Approximate values: calculated results with some random noise added.

Our approximate r2SCAN estimate of the Gibbs free energy of grain boundary segregation for osmium in palladium at 500 K is -0.59 eV.
Property: change in ΔE<sub>v</sub> and ΔE<sub>c</sub> (GaAs − Ge); system: the GaAs/Ge(001) heterojunction with Pb replacing an interfacial Ge atom (1.55×10¹⁴ per cm²); approximate r2SCAN value: 0.07 eV.
The (0/−) charge transition level above the VBM that approximate PBE0 assigns to the N-F pair (N<sub>O</sub>–F<sub>O</sub>) in cubic scandium(III) oxide is about 6.3 eV.
For reference, the approximate HSE06 segregation energy relative to bulk silicon for magnesium occupying Ge or Si lattice sites at the interface of Si<sub>0.5</sub>Ge<sub>0.5</sub> on (001)-oriented silicon (1.69×10¹⁴ per cm²) (remark: the alloy is an ordered stand-in) is -0.49 eV.
System: Ag on AlN(000-1) (remark: this method failed its lab check); functional: approximate r2SCAN with HSE06 band edges; electron barrier height: about 5.46 eV.
With approximate r2SCAN, the E<sub>b</sub> (solute–vacancy, positive = attractive) for vacancy-mediated Cu diffusion on the Ni sublattice in fcc nickel is 0.05 eV.
The approximate r2SCAN+rVV10 with HSE06 band edges prediction for the E<sub>c</sub>(top layer) - E<sub>c</sub>(bottom layer) of MoSeTe/WTe<sub>2</sub> bilayer is about 0.1 eV.
The predicted shift in the Schottky barrier for electrons for P for Si in plane 3 (site 1, with 2 Ge and 2 Si as neighbours) at a contact of amorphous Ti0.50(Si,Ge)0.50 on Si0.5Ge0.5, sample 1, using approximate HSE06 (VASP, unrelaxed, k points: 4), is -0.65 eV.
The metastable (2+/+) charge transition level above the VBM for a vacancy of In next to a vacancy of O in bixbyite In2O3 (Ia-3) (remark: the host may rearrange around v_In–v_O(+2)), according to approximate HSE06, is 1.8 eV.
